Tb₁.₈₇CoMg₃.₁₃; ML-estimated volume modulus; 46.4 GPa
CaSr2F6; ML-estimated refractive index; 1.5
BaAg₂GeTe₀.₇S₃.₃; ML-estimated forbidden gap; 1.8 electron volts
Sb4PF9 (Pnma); ML-estimated coefficient of linear thermal expansion; 10.1 10⁻⁶/K
K₂S₀.₉Te₀.₁ [Fm3̄m, no. 225]; ML-estimated energy of formation; -1.33 eV/atom
Zn₂Sr₃Ta₄O₁₅ (P3̄m1, no. 164); ML-estimated static dielectric constant; 25
Rb₉Mn₂Pt₃I₁₈Cl₇; ML-estimated atomic volume; 37 Å³ per atom
SrScFe₂P₃; ML-estimated coefficient of linear thermal expansion; 13.9 10⁻⁶/K
ErOs₂ [P6₃/mmc, no. 194]; ML-estimated Debye temperature θ_D; 249 K
BiCaB5O10; ML-estimated atomic volume; 10.7 Å³ per atom
Ca(TlS)₂ (I4₁/amd, no. 141); ML-estimated forbidden gap; 1.9 electron volts
GaCo₃ [Fm3̄m, no. 225]; ML-estimated energy of formation; -0.23 eV/atom